ML estimates for materials that may not exist:

crystal	space group	functional	real part ε$_{1}$ of the complex permittivity for 633 nm light
ScZrRh	Aem2	ML-r²SCAN	-1.4
YPd$_{2}$Zr	P6$_{3}$/mmc	ML-r²SCAN	-1.6
Ba2RhIrSe2	Pmmm	ML-r²SCAN	3.0
Ca$_{3}$Co$_{7}$In$_{2}$	C2	ML-r²SCAN	-4.5
Y$_{2}$Pt$_{5}$Cu$_{2}$Au	P4/mbm	ML-r²SCAN	-3.2
Sr$_{7}$In$_{10}$Pd$_{4}$Rh	Cmmm	ML-r²SCAN	-5.5
Y2Fe2Mg	Immm	ML-r²SCAN	-1.3
ordered In$_{0.8}$Ga$_{0.2}$	P4/nbm	ML-r²SCAN	-38.3